tetragonal terbium orthothiophosphate in I4₁/acd
functional: ML-HSE
remark: 4f levels left out
predicted energy gap: 3.3 eV

monoclinic Ge₅SeS₄ in Cm
functional: ML-r2SCAN, quasi-harmonic to first order
r²SCAN orientation-averaged coefficient of linear thermal expansion at room temperature: 12 ×10⁻⁶ K⁻¹

monoclinic barium metagermanate(0 0 1) surface in P2₁/c, from the bulk band edges
functional: ML-r²SCAN
valence band maximum below the vacuum level: 5.7 eV

Ca2MgUS6 in P21/c
functional: ML-r²SCAN
formation energy from the elements: -1.8 eV per atom

amorphous In70Ga22La8 oxide
functional: ML-r2SCAN+rVV10
remark: a learned potential made the glass
formation energy per atom: -2.0 eV per atom

glassy 54.7ZnO-29.1GeO₂-12.8Ta₂O₅-3.5Bi₂O₃ (mol%)
functional: ML-r²SCAN
remark: a learned potential made the glass
static dielectric constant: 14

P21/c Co2Al9(101) on Pbca ZnSb(100)
functional: ML-r2SCAN+rVV10
remark: this method failed a lab check
ideal work of separation: 1.6 J m-2

hexagonal Tc₃Pt in P6₃/mmc
functional: ML-r²SCAN
elastic shear modulus: 183 GPa

monoclinic Ca₄DyO(BO₃)₃(2 0 1̄) surface in Cm
functional: ML-r²SCAN
remark: 4f levels left out
valence band maximum below the vacuum level: 5.4 eV

monoclinic Cu₂WMoO₈ in C2/m
functional: ML-r2SCAN+U
remark: without LO-TO splitting
highest phonon wavenumber at q = 0 (without LO–TO splitting): 928 cm⁻¹

tetragonal FeMg₄Ag₅ in P4/mmm
functional: ML-r²SCAN
elastic shear modulus: 32 GPa

chalcopyrite silver indium ditelluride, silver vacancy migration, ion charge: 1, path: the easiest
functional: ML-r2SCAN+rVV10 on a learned potential's paths
activation energy for migration: 0.7 eV